Estimated by a model fitted to DFT

ML-estimated HSE06 predicts that As$_{i}$ migration in AlN (singly positive) has a migration barrier of 1.15 eV. ML-predicted HSE06 predicts that Br on As's site next to Zn on Ga's site in ZB GaAs has a binding energy (positive if they attract) (Br_As(0) + Zn_Ga(-1) → Br_As–Zn_Ga(-1)) of 0.39 eV. ML-estimated HSE06 gives a F-on-S substitution paired with a Ge-on-Zn substitution (F$_{S}$–Ge$_{Zn}$) in zinc-blende SZn (No. 216) (remark: shallow levels aren't counted) a transition level above valence band (+3/+1) of 0.78 eV. estimated HSE06 predicts that Ge on In's site next to Ni on In's site in bixbyite In2O3 (Ia-3) has a binding energy (positive if they attract) (Ge_In(+1) + Ni_In(0) → Ge_In–Ni_In(+1)) of 0.12 eV. ML-estimated HSE06 predicts that a F-on-N substitution paired with a Si-on-B substitution (F$_{N}$–Si$_{B}$) in hexagonal BN (remark: shallow levels aren't counted) has a transition level above valence band (0/-1) of 4.07 eV. ML-predicted HSE06 predicts that Cd migration by the interstitial mechanism in GaP (F-43m) (zinc-blende, charge +2) has a migration barrier of 0.83 eV. ML-estimated HSE06 predicts that a Ga-on-S substitution paired with a P-on-S substitution (Ga$_{S}$–P$_{S}$) in 2H-MoS$_2$ (remark: shallow levels aren't counted) has a transition level above valence band (0/-1) of 0.82 eV. ML-estimated HSE06 predicts that a Zn-on-Ge substitution paired with a Ni interstitial defect (Zn$_{Ge}$–Ni$_{i}$) in alpha-quartz GeO$_2$ (remark: shallow levels aren't counted) has a transition level above valence band (+2/+1) of 0.43 eV.